Estimated by a model fitted to DFT

cubic diamond (C), defect pair of Se on a lattice site and Li in an interstitial position
functional: ML-estimated HSE06
remark: shallow levels aren't counted
(+2/+1) thermodynamic transition level above the valence band edge: 1.47 eV